Al5Ti3 (space group C2/m) by ML-r²SCAN -> ωp 2.92 eV
Au9Ca3Sn2 (space group Immm) by ML-r²SCAN -> ωp 4.36 eV
Au3Ga8Pt (space group Fm-3m) by ML-r²SCAN -> ωp 7.07 eV
AuLa2Pd4Sn3 (space group Pmmm) by ML-r²SCAN -> ωp 4.05 eV